crystal; space group; functional; electronic dielectric constant
K₂Na₂PbS₄; Fddd; ML-r²SCAN; 3.8